Surrogate-model predictions for materials that may not exist (not simulated directly).

crystal, space group, system, functional, remark, result
Nb3Ga2Co4NiAu2(11-20) surface, "R3m, no. 160", -, ML-RPBE, -, E_ads(C) from RPBE 1.65 eV
CuAu2Ga2, Cmc21, "Au migration by the vacancy mechanism, path: the easiest", ML-r2SCAN on a learned potential's paths, -, diffusion energy barrier 0.82 eV
a-Zr19Mg14.6Hf5.9O52.6N7.9, -, -, ML-r2SCAN+rVV10, a learned potential made the glass, dens. 5.52 g/cm^3
Al2Te2S, P41, S on Te's site, ML-r2SCAN+rVV10 with HSE06 band edges, further charges may be stable, donor level (+/0) above Ev 0.09 eV
HfGe on a F-terminated diamond (111) substrate, -, -, ML-r2SCAN with HSE06 band edges, this method failed a lab check, electron Schottky barrier 0.57 eV
"Pt3Ni/amorphous HfO2 interface, with 2 O/nm² at the interface", -, -, ML-DFT-r2SCAN, a learned potential made the glass, work per unit area to separate the interface without relaxation 2.05 J m⁻²
a-Zr-Bi-Hf-O (cation ratio Zr:Bi:Hf = 47:44:9), -, -, ML-r2SCAN+rVV10, a learned potential made the glass, Young's modulus of elasticity 84 GPa
"a-Sb-Ag-Ga (35 at.% Ag and 15 at.% Ga, balance Sb)", -, -, ML-r2SCAN+rVV10, a learned potential made the glass, ΔEf 0.18 eV per atom
Mg4NiIn(011) surface, "Immm, no. 71", -, ML-DFT-PBEsol, -, specific surface energy 0.82 J m⁻²
Sr2(O2)(OH)2, "C2/m, no. 12", -, "ML-HSE06, on the structure from r2SCAN+U", -, ion-clamped dielectric constant 2.64
Al4Si3O12, "P21212, no. 18", -, ML-GW (G0W0@r2SCAN), -, predicted E_gap 8.63 eV
MgHgSe2, P3m1, "S on Se's site, in the growth that favours it most", ML-r2SCAN+rVV10 with HSE06 band edges, further charges may be stable, formation energy (EF = Eg/2) 0.11 eV
a-Sc30.2Te9O55.3N5.5, -, -, an ML model of a learned potential, -, dens. 4.21 g/cm^3
Sc (0001) coating on Ni2Si (100), -, -, ML-r2SCAN+rVV10, this method failed a lab check, work of separation (WoS) 4.08 J m⁻²
KTaO3/SrZrO3 on BiScO3(001), -, -, an ML model of a dielectric-dependent hybrid+SOC, this method failed a lab check, barrier height for electrons going from the first layer to the second layer 1.82 eV
Sn2Se3(010) surface, "Cc, no. 9", from the bulk band edges, ML-r2SCAN+rVV10, -, ionization energy 5.33 eV
Ni5Zn, "C2/m, no. 12", -, ML-DFT-r2SCAN, -, predicted E_gap 0.00 eV
ordered Mg0.4Cd0.6Se, "I-4m2, no. 119", vanadium dopant on a cadmium site, ML-r2SCAN+rVV10 with HSE06 band edges, further charges may be stable, donor level (+/0) above Ev 1.56 eV
RaZrO3, R-3c, interstitial Zr, ML-DD-RSH-CAM, further charges may be stable, donor level (+/0) above Ev 4.97 eV
Mg4IrRh3Au7, "P4/mmm, no. 123", -, ML-DFT-r2SCAN, -, plasma frequency 4.20 eV
MgAl2O4(10-1) surface, "P21, no. 4", -, ML-DFT-r2SCAN, -, ionization energy 6.57 eV
rhombohedral Bi2Te3 (0001)/cubic La2Hf2O7 (110) junction, -, -, ML-r2SCAN+rVV10, this method failed a lab check, work of interfacial separation 0.24 J m⁻²
SrCu2S2, "I41/amd, no. 141", vacancy on the strontium sublattice, ML-DFT-HSE06, further charges may be stable, acceptor ionization energy (0/-) 0.11 eV
Ti2MoN4, "Cmcm, no. 63", "neutral vacancy on the nitrogen sublattice, N-rich conditions", ML-DFT-r2SCAN, -, formation energy E_f 1.33 eV
SnGe2Se2S, "Cmc21, no. 36", "neutral vacancy on the selenium sublattice, Se-rich conditions", ML-r2SCAN+rVV10, -, formation energy E_f 2.05 eV
"β-Al1.5In0.25Ga0.25O3/β-(AlxGa1−x)2O3 (x = 0.375), coherently strained to (−201)-oriented β-Al0.5In0.5GaO3", -, -, an ML model of a dielectric-dependent hybrid+SOC, this method failed a lab check, barrier height for electrons going from the first layer to the second layer -0.45 eV
Ti3GeO, "Cmcm, no. 63", -, ML-DFT-r2SCAN, -, G-modulus 87 GPa
CsInBiSb3, "Pnma, no. 62", -, ML-r2SCAN+rVV10, -, bulk modulus B 22.6 GPa
NiZrF6, "R-3, no. 148", -, ML-r2SCAN+U, -, mh* 22.1 m_e
"a-Se-As (29 at.% As, balance Se)", -, -, ML-r2SCAN+rVV10, a learned potential made the glass, Young's modulus of elasticity 13.6 GPa
"crystalline Mn3TaN4/amorphous ZrO2 interface, with 7 O/nm² at the interface", -, -, ML-DFT-r2SCAN, a learned potential made the glass; this method failed a lab check, effective metal work function 5.04 eV
NaZnHf2F11, "C2/m, no. 12", -, ML-DFT-r2SCAN, -, static dielectric constant 7.0